Machine-learning estimates, not calculations

Within ML-predicted HSE06, an interstitial Fe atom next to the Mo-on-Hf substitution in monoclinic HfO2 is found to have a binding energy of the complex formed via Mo_Hf(-1) + Fe_i(-1) → Mo_Hf–Fe_i(-2) of 0.74 eV.